Rough figures, taken from calculations and perturbed at random

According to approximate HSE06, a F_O substitution paired with Sc replacing a Hf atom in Hf0.5Zr0.5O2 in hafnia's polar orthorhombic form, with Hf and Zr in alternate (001) planes has a ε(-1/-2) referenced to the valence band edge of 5.43 eV.

At the approximate r2SCAN level, migration of interstitial Pt in Al2O3 (C2/m) (θ-phase, charge +2) shows a rate-limiting migration barrier (along [0 1 0]) of 1.17 eV.